Machine-learning estimates, not calculations

Task: estimate the ML-estimated r²SCAN+rVV10 result for PrMg (111) (Pm-3m) on Cu3Au (111) (Pm-3m).
Answer: ideal work of separation (W_sep) 2.54 J/m²

Task: estimate the ML-estimated r²SCAN+rVV10 result for P63/mmc MoS2(0001) on P63mc CdS(0001)B.
Answer: ideal work of separation (W_sep) 0.36 J/m²

Task: estimate the ML-estimated r²SCAN+rVV10 result for TiB2 (10-11) (P6/mmm) on ZnGeAs2 (100) (I-42d) (remark: this method failed a lab check: work of separation).
Answer: ideal work of separation (W_sep) 1.89 J/m²

Task: estimate the ML-estimated r²SCAN+rVV10 result for a film of Be (0001) on LaGaO3 (010) (remark: this method failed a lab check: a work of adhesion's change between two substrates).
Answer: separation work 2.14 J/m²

Q: What does ML-estimated r²SCAN+rVV10 give for NbAu2 (10-11) (P6/mmm) on MgI2 (0001) (P-3m1) (remark: this method failed a lab check: work of separation)?
A: The ideal work of separation (W_sep) is 0.42 J/m².

Q: What does ML-estimated r²SCAN+rVV10 give for K2SnCl6 (110) (Fm-3m) on ThO2 (110) (Fm-3m)?
A: The ideal work of separation (W_sep) is 0.37 J/m².

Task: estimate the ML-estimated r²SCAN+rVV10 result for In (101) (I4/mmm) on Y5Si3 (0001) (P63/mcm).
Answer: ideal work of separation (W_sep) 2.26 J/m²

Task: estimate the ML-estimated r²SCAN+rVV10 result for Fddd TiSi2(111) on Fdd2 Sr3P4(110) (remark: this method failed a lab check: work of separation).
Answer: ideal work of separation (W_sep) 1.08 J/m²

Q: What does ML-estimated r²SCAN+rVV10 give for TiRe (111) (Pm-3m) on ScN (100) (Fm-3m) (remark: this method failed a lab check: work of separation)?
A: The ideal work of separation (W_sep) is 2.98 J/m².

Q: What does ML-estimated r²SCAN+rVV10 give for Fm-3m Co2MnSi(110) on Fm-3m Pt(100)?
A: The ideal work of separation (W_sep) is 4.71 J/m².

Q: What does ML-estimated r²SCAN+rVV10 give for Si2N2O (110) (Cmc21) on ZnTiO3 (10-14) (R-3)?
A: The ideal work of separation (W_sep) is 1.73 J/m².

Task: estimate the ML-estimated r²SCAN+rVV10 result for Ta (110) (Im-3m) on Nb2C (100) (Pnma).
Answer: ideal work of separation (W_sep) 3.84 J/m²